Surrogate-model predictions

{"compound": "YRh2(110) (Fd-3m) with a Pd3B(001) (Pnma) overlayer", "method": "ML-predicted r2SCAN+rVV10", "work of separation [J/m²]": 3.7}